Output of a DFT surrogate for materials that may not exist (not calculations):

Calculations on monolayer BiOI on TiC(100) with ML-r2SCAN+rVV10 with HSE06 band edges (remark: this method failed a lab check) yield an electron injection barrier of -0.18 eV. Calculations on the monolayer WS₂/TiN(110) interface with ML-r2SCAN+rVV10 with HSE06 band edges (remark: this method failed a lab check) yield an electron injection barrier of 0.32 eV. Calculations on the monolayer TiS₃/Ru(101̄0) interface with ML-r2SCAN+rVV10 with HSE06 band edges (remark: this method failed a lab check) yield an electron injection barrier of 0.05 eV. With ML-r2SCAN+rVV10 with HSE06 band edges, we obtain for the monolayer BiOCl/ZrSiS interface (remark: this method failed a lab check) an electron injection barrier of 0.16 eV. Calculations on monolayer SnSe2 on CuZn(110) with ML-r2SCAN+rVV10 with HSE06 band edges (remark: this method failed a lab check) yield an electron injection barrier of 0.28 eV. Calculations on the monolayer SnSe/Ag(100) interface with ML-r2SCAN+rVV10 with HSE06 band edges (remark: this method failed a lab check) yield an electron injection barrier of 0.58 eV. With ML-r2SCAN+rVV10 with HSE06 band edges, we obtain for the monolayer PdSe₂/Sc(0001) interface (remark: this method failed a lab check) an electron injection barrier of 1.14 eV. With ML-r2SCAN+rVV10 with HSE06 band edges, we obtain for monolayer WSSe (Se side down) on IrO2(110) (remark: this method failed a lab check) an electron injection barrier of 1.92 eV. With ML-r2SCAN+rVV10 with HSE06 band edges, we obtain for monolayer Bi2Se3 on IrO2(110) (remark: this method failed a lab check) an electron injection barrier of -0.23 eV. Calculations on the monolayer PdSe₂/Ir(100) interface with ML-r2SCAN+rVV10 with HSE06 band edges (remark: this method failed a lab check) yield an electron injection barrier of 1.02 eV. Calculations on the monolayer BiOCl/ZrSiTe interface with ML-r2SCAN+rVV10 with HSE06 band edges (remark: this method failed a lab check) yield an electron injection barrier of 0.21 eV. With ML-r2SCAN+rVV10 with HSE06 band edges, we obtain for monolayer Sb2Te3 on TaSe2 (remark: this method failed a lab check) an electron injection barrier of 0.56 eV.